trigonal ordered Mg0.5Hg0.5S (space group P3m1, no. 156), native S interstitial, at the chemical potential limit most favorable to the defect / ML-r2SCAN+rVV10 with HSE06 band edges (remark: further charges may be stable) / defect formation energy at the valence band maximum (q = +2): 0.42 eV
monoclinic In2Ba3P4 (space group C2/c, no. 15), Cr incorporated on the In sublattice, at the chemical potential limit most favorable to the defect / ML-r2SCAN+rVV10 with HSE06 band edges (remark: further charges may be stable) / defect formation energy at the valence band maximum (q = +2): 0.26 eV
monoclinic DyBS3O12 (space group C2/c, no. 15), native Dy interstitial, at the chemical potential limit most favorable to the defect / ML-r2SCAN with HSE06 band edges (remark: further charges may be stable) / defect formation energy at the valence band maximum (q = +2): -0.08 eV
K4TaNb3O12 (space group R3), K on Ta's site, in the growth that favours it most / ML-r2SCAN with HSE06 band edges (remark: further charges may be stable) / defect formation energy at the valence band maximum (q = +2): 3.72 eV